Estimates, from a fitted model

compound | ML-estimated thermal conductivity [W/(cm K)]
Mg3Ti3Al2O12 = 0.040
Hf0.86Y0.14O1.9 [Fm-3m] = 0.023
Pb0.9Sn0.1S = 0.011
PdFe2S4 [Fd-3m] = 0.039
Sb2Te2.43Se0.57 = 0.010
SrHfTe3 = 0.0068
Sc2Bi5F21 = 0.009
Hf2Ni12As7 = 0.019
HoHO2 = 0.035
CdSiN2 = 0.14
Sr3C2Cl12 = 0.0080
Mg2Ge0.74Sn0.26 = 0.038
Al4Se3 [Pnnm] = 0.019
HgGa2SnSe6 = 0.0077
MnZn4Te5 = 0.039
In0.92Hg0.08 = 0.38
PtH5Nb2Cl = 0.13